Surrogate-model predictions

Within ML-predicted r2SCAN+rVV10, B6P (10-11) with a RbLaSe2 (10-14) overlayer is found to have a W_sep of 1.2 J m⁻². Ni2B (101) with a TiSi2 (111) [Fddd] overlayer was studied in ML-predicted r2SCAN+rVV10, where its W_sep equals 4.1 J m⁻². Within ML-predicted r2SCAN+rVV10, P63/mcm Mn5Ge3(10-10) on Fd-3m ScNi2(100) is found to have a W_sep of 3.3 J m⁻². Ag2BaS2 (10-11) with a CdCN2 (01-12) overlayer was studied in ML-predicted r2SCAN+rVV10, where its W_sep equals 0.6 J m⁻². BaMgF4 (010) with a WC (10-10) overlayer was studied in ML-predicted r2SCAN+rVV10 (remark: this method failed a lab check: work of separation), where its W_sep equals 0.4 J m⁻². Within ML-predicted r2SCAN+rVV10, R-3m RbDyO2(0001) on P-3m1 PtS2(0001) is found to have a W_sep of 0.4 J m⁻². Within ML-predicted r2SCAN+rVV10, Sc (0001)/B-terminated MgB2 (10−14) (remark: this method has passed no lab check, and failed one on pairs that react) is found to have a W_sep of 2.9 J m⁻². Within ML-predicted r2SCAN+rVV10, Na (110)/ZnO (10−10) (remark: this method failed a lab check: a work of adhesion's change between two substrates) is found to have a W_sep of 0.9 J m⁻².